formula; space group; functional; result
Al5Ge4; C2/m, #12; ML-DFT (r2SCAN); bulk modulus under hydrostatic loading 72 GPa
ScFeWO6; P-31c; ML-r²SCAN+U shifted to the HSE06 gap; n(E ⊥ c) at 589 nm 2.42
ordered ZnSn0.5Si0.5N2; Pmn21, #31; ML-r²SCAN+rVV10; DOS effective mass m*_DOS (holes) 1.91 m_e
As6MgMn4Ni4Zr3; Cmmm, #65; ML-DFT (r2SCAN); ρλ along the most favorable axis 32.8 ×10⁻¹⁶ Ω m²
IrMgSi; Pnma, #62; ML-DFT (r2SCAN); DOS at E_F 0.343 per eV per atom
P2PtS3Y6; C2/m, #12; ML-DFT (r2SCAN); cohesive energy 5.80 eV/atom
Sr4RuTaO8; Cmmm; ML-DFT (r2SCAN); estimated volume deformation potential of the minimum direct band gap 0.81 eV
BaIn4Se7; Pc, #7; ML-hybrid DFT (HSE06); volume 31.4 Å³/atom
BeGe2N2; P-4m2; ML-r²SCAN+rVV10; magnetization M 0.000 Bohr magnetons per atom
cubic ScNiBi(110)/tetragonal copper gallium diselenide (103); -; ML-r²SCAN+rVV10 with HSE06 band edges; ΔE_c (ScNiBi relative to CuGaSe2) -0.28 eV
LaIrCuGe2; I-4m2; ML-DFT (r2SCAN); absorptive part of the interband relative permittivity at 0.5 eV 59
HfSc2O; P21/m; ML-DFT (r2SCAN); (ρλ)_max (worst transport axis) 52 ×10⁻¹⁶ Ω m²